Machine-learning estimates, not calculations

estimated HSE run on ferroelectric orthorhombic HfO2, Sc_Hf-Na_i finished: Eb for neutral defects (positive = bound) = 5.44 eV
estimated HSE run on 3C-SiC (space group F-43m), Bi on C's site next to interstitial Co finished: Eb for EF at the CBM (positive = bound) = 0.38 eV
ML-estimated r²SCAN run on Al2O3 (space group #167), diffusion of Al-site Re via Al vacancies, corundum, charge state -2 finished: migration barrier = 2.94 eV
estimated HSE run on wurtzite GaN (space group P63mc), As on N's site next to interstitial Na (remark: shallow levels aren't counted) finished: (+/2+) charge transition level above the VBM = 0.02 eV